Machine-learning estimates, not calculations

- α-quartz SiO2, F substituting for O paired with an extra, interstitial Cu atom: ML-estimated HSE06 (remark: shallow levels aren't counted) transition level above valence band (+3/+2) 0.61 eV
- InGaZnO4 (P2/m), nearest-neighbor pair of Hf in place of one In atom and Ag in place of one In atom, an ordered alloy: surrogate HSE06 (remark: shallow levels aren't counted) E(+2/+1) − E_VBM 0.03 eV
- rutile (TiO2), Zr substituting for Ti paired with a Cu atom at an interstitial site: ML-predicted HSE06 (remark: shallow levels aren't counted) energy of the +1/0 transition above the valence band top 3.17 eV
- zinc-blende GaAs (F-43m), substitutional Be on the Ga site next to substitutional Ag on the Ga site: ML-predicted HSE06 (remark: shallow levels aren't counted) transition level above valence band (-1/-2) 0.43 eV